Surrogate-model predictions

crystal	symmetry	system	functional	remark	result
monoclinic HfO$_2$	P2$_1$/c	O–Na defect pair (O$_\text{i}$–Na$_\text{Hf}$)	ML-estimated HSE06	shallow levels aren't counted	transition level above valence band (-1/-3) 2.03 eV
4H-SiC	-	N–B defect pair (N$_\text{i}$–B$_\text{C}$)	estimated HSE06	-	binding energy (positive if they attract) (B_C(0) + N_i(+2) → B_C–N_i(+2)) 3.44 eV